Approximate values from a learned model for materials that may not exist.

ML-r2SCAN+rVV10 with HSE06 band edges run on AgMg(110) on matlockite-type LaOCl(001) finished: n-type barrier height = 1.27 eV
ML-r2SCAN run on B3BaLiO6 (C2221), absolute temperature 300 K finished: κ_lat without phonon-isotope scattering = 1.48 W/m-K
an ML model of a learned potential run on a-Si0.6Al0.4OxNy (N/(N+O) = 0.37) finished: ρ = 2.76 g cm⁻³
ML-HSE06 run on Se4SnZn2 (I-4), Co_Zn center (remark: further charges may be stable) finished: (+/0) CTL above the VBM = 0.01 eV